Estimates, from a fitted model

For each compound: ML-estimated formation enthalpy per atom [eV/atom]; ML-estimated volume per atom [Å³/atom]
Li<sub>6</sub>U<sub>2</sub>Mo<sub>4</sub>O<sub>21</sub>, -2.5 14.22
USnO<sub>4</sub>, -2.9 13.24
NpTe3, -0.9 29.8